* monolayer MoSSe (Se side down)/Ir(111): ML-r2SCAN+rVV10 with HSE06 band edges (remark: this method failed a lab check) n-type Schottky barrier 1.02 eV
* K₄DySb₃W₂O₁₄ (P1̄): ML-r²SCAN high-frequency dielectric constant ε_∞ 3.64
* Al₃Ag₃MoAs₆S₂₀ (001) surface (C2): ML-r2SCAN+rVV10 ionisation energy 5.48 eV
* Sc₁₆Al₂In₆Ag (P6̄m2): ML-HSE estimated band gap 0.00 eV
* TiNi₃/Ge(001): ML-r2SCAN with HSE06 band edges (remark: this method failed a lab check) n-type Schottky barrier 0.50 eV
* Ge₂₄PN₃₁ (R3m): ML-HSE estimated band gap 2.88 eV
* CsTlNi(CN)₄ (C2/c): ML-HSE high-frequency dielectric constant ε_∞ 2.81
* Sc₅Mn₆FePd₃Ru₅ (101) surface (P1̄): ML-r²SCAN surface energy γ 1.97 J m⁻²
* MgGeAs₂(100)/BaSe₃(001): ML-r2SCAN+rVV10 with HSE06 band edges valence band discontinuity ΔE_v (positive if higher in MgGeAs₂) 0.75 eV
* amorphous Si83Ta10Y7 oxide: ML-r²SCAN (remark: a learned potential made the glass) formation energy -2.97 eV per atom
* Ca₂BaBiSb (Cmc2₁): ML-r2SCAN+rVV10 conduction-band effective mass 0.40 mₑ
* Pm-3m ZrIr3(100) on Ia-3 Lu2O3(110): ML-r2SCAN+rVV10 (remark: this method failed a lab check) ideal work of separation (W_sep) 2.07 J m⁻²
* MoS₂ (P6₃/mmc), zinc substitutional on sulfur: ML-r2SCAN+rVV10 with HSE06 band edges (remark: further charges may be stable) transition level ε(0/-1) measured from the VBM 0.81 eV
* Sb(0001) on NbN(001) (rock salt structure): ML-r2SCAN+rVV10 (remark: this method failed a lab check) separation work 0.90 J m⁻²
* Be₉CuPt₂ (P3̄): ML-r²SCAN formation enthalpy -0.35 eV per atom
* amorphous SiO₂/HfO₂ stack with an oxide layer whose cations are 75% lanthanum and 25% thallium: ML-r²SCAN (remark: a learned potential made the glass; this method failed a lab check; the HfO2 is largely crystalline) ΔV_th -0.785 V
* Si11H18N2O3S2 (P-1): ML-r2SCAN+rVV10 conduction-band effective mass 2.9 mₑ
* RbSn₂(PO₄)₃ (R3̄), nickel substitutional on tin, in the growth that favours it most: ML-r2SCAN with HSE06 band edges (remark: further charges may be stable) defect formation energy E^f for a mid-gap Fermi level 1.99 eV
* CdS0.875Se0.125/In0.625Al0.375As on GaSb(001): ML-HSE06 + spin-orbit coupling (remark: this method failed a lab check) conduction band discontinuity ΔE_c (positive if higher in In₀.₆₂₅Al₀.₃₇₅As) 0.14 eV
* bilayer MnTeSe₃: ML-r2SCAN+rVV10 (remark: this method failed a lab check) work of adhesion (W_ad) 0.356 J m⁻²
* LaAlO₃ (P2), oxygen vacancy defect, in the growth that favours it most: ML-r2SCAN with HSE06 band edges (remark: further charges may be stable) defect formation energy E^f for a mid-gap Fermi level -0.73 eV
* Ca₂BN₂F (Pnma), neutral fluorine vacancy defect, F-rich: ML-r²SCAN formation enthalpy 6.74 eV
* amorphous Ag₁₇Te₈₃: ML-r2SCAN+rVV10 (remark: a learned potential made the glass) formation energy 0.09 eV per atom
* Ge₂As₂Te₅(0001) on a Ta(110) substrate: ML-r2SCAN+rVV10 (remark: this method failed a lab check) ideal work of separation (W_sep) 2.37 J m⁻²